Ru host with Se solute at T = 750 K / ML-r2SCAN / grain boundary segregation free energy: -1.20 eV
Cu host with Te solute at T = 500 K / ML-r2SCAN / grain boundary segregation free energy: -0.96 eV
Al host with Tc solute at T = 900 K / ML-r2SCAN / grain boundary segregation free energy: -0.27 eV
Cu host with Ga solute at T = 400 K / ML-r2SCAN / grain boundary segregation free energy: -0.23 eV